## Ca$_{3}$Al$_{2}$Ga$_{3}$ (space group Cmcm)
ML-r²SCAN results
shear modulus: 37.9 GPa

## Y$_{3}$Zr$_{2}$Cr$_{2}$ (space group C2/c)
ML-r²SCAN results
shear modulus: 27.7 GPa

## Sb$_{10}$H$_{8}$MnN$_{14}$ (space group P$\bar{1}$)
ML-r²SCAN+rVV10 results
shear modulus: 13.7 GPa

## CsSO$_{4}$ (space group C2/c)
ML-r²SCAN+rVV10 results
shear modulus: 7.6 GPa

## MgAg$_{6}$Si$_{4}$ (space group P$\bar{6}$m2)
ML-r²SCAN results
shear modulus: 21.8 GPa

## MnCoRuGa (space group F$\bar{4}$3m)
ML-r²SCAN results
shear modulus: 98 GPa

## MgNbOsAl (space group F-43m)
ML-r²SCAN results
shear modulus: 84 GPa

## Fr$_{4}$K$_{2}$CdFeCl$_{6}$F$_{6}$ (space group P4mm)
ML-r²SCAN results
shear modulus: 8.5 GPa